Machine-learning estimates, not calculations

A complex of tin in place of one hafnium atom and an extra, interstitial hydrogen atom in monoclinic HfO2 was studied in ML-HSE06, where its binding energy (positive if they attract) (between neutral defects) equals 1.13 eV.
The nearest-neighbour pair of Na at an interstitial site and Y at a site normally held by In in ZB InP was studied in estimated HSE06, where its binding energy of the complex formed via Y_In(0) + Na_i(+1) → Y_In–Na_i(+1) equals 0.04 eV.
Within ML-HSE06, B on C's site next to interstitial H in diamond is found to have a binding energy of the pair in charge state -1 of -0.21 eV.
A complex of interstitial vanadium and a substitutional Se impurity in diamond cubic silicon in Fd$\bar{3}$m was studied in ML-HSE06, where its binding energy (positive if they attract) (between neutral defects) equals 1.23 eV.